| Formula | Space group | Method | Highest polar longitudinal frequency [cm-1] |
|---|---|---|---|
| Ag2TeSeP2 | Cc | ML-r2SCAN+rVV10 and r2SCAN | 444 |
| Li3HfF7 | Cm | ML-r²SCAN | 661 |
| triclinic Rb2BeZn4Se3Cl6 | P1 | ML-r2SCAN+rVV10 and r2SCAN | 602 |
| monoclinic CsScTeSe | P2_1/m | ML-r2SCAN and r2SCAN+rVV10 | 280 |
| monoclinic NaCaAlSi2O7 | P2_1 | ML-r²SCAN | 1134 |
| monoclinic CaNi(SO4)2 | C2/m | ML-r2SCAN+U and HSE06 | 1306 |
| Cs2TlYF6 | Fm-3m | ML-r²SCAN | 452 |
| tetragonal BaI2F8 | I-4 | ML-r²SCAN | 567 |
| rhombohedral Ba7Zr(BO3)6 | R-3 | ML-r²SCAN | 1325 |
| monoclinic Sc10O12(SeO4)3 | C2 | ML-r²SCAN | 946 |
| monoclinic P2Se2S | C2/m | ML-r2SCAN and r2SCAN+rVV10 | 449 |
| C11H18N6 | P-1 | ML-r²SCAN | 3385 |
| Ti6VIn2O15 | I4mm | ML-r2SCAN+U and HSE06 | 876 |
| orthorhombic Rb2Te5 | Cmcm | ML-r2SCAN+rVV10 and r2SCAN | 162 |
| trigonal ZnNaAlF6 | P-31c | ML-r²SCAN | 680 |
| thoreaulite (SnTa2O6) | - | ML-r²SCAN | 918 |
| tetragonal AuAlTe2 | P4_2/m | ML-r2SCAN+rVV10 and r2SCAN | 344 |
| monoclinic CaVO4 | C2/m | ML-r2SCAN+U and HSE06 | 1119 |
| BiGaF6 | R-3 | ML-r²SCAN | 577 |
| rhombohedral Cr2Se2S | R-3m | ML-r2SCAN+rVV10 and r2SCAN | 341 |
| tetragonal Na2Er2Se2O9 | P-42_1m | ML-r²SCAN | 928 |
| orthorhombic Fr3Lu3Se3I4Cl2 | Pbca | ML-r2SCAN+rVV10 and r2SCAN | 272 |
| trigonal Lu2O2Se | P-3m1 | ML-r²SCAN | 560 |
| orthorhombic Y2NpI3Cl3 | Amm2 | ML-r2SCAN+rVV10 and r2SCAN | 266 |
| triclinic Ag2Cu(AsO3)4 | P-1 | ML-r2SCAN and HSE06 | 942 |
| orthorhombic Ge(SO4)2 | P2_12_12 | ML-r2SCAN and r2SCAN+rVV10 | 1396 |
| C11H15N3OS | P-1 | ML-r2SCAN+U | 3350 |
| orthorhombic Tl3V7I8Br2 | Immm | ML-r2SCAN and r2SCAN+rVV10 | 267 |
| Sc2GeS4 | Fd-3m | ML-r2SCAN+rVV10 and r2SCAN | 360 |
| tetragonal HgCd2AlTe4 | I-4 | ML-r2SCAN+rVV10 and r2SCAN | 311 |
| monoclinic Ca2TiO(TaO4)2 | Cc | ML-r²SCAN | 925 |
| Cs2O5 | Cmcm | ML-r2SCAN+rVV10 and r2SCAN | 1104 |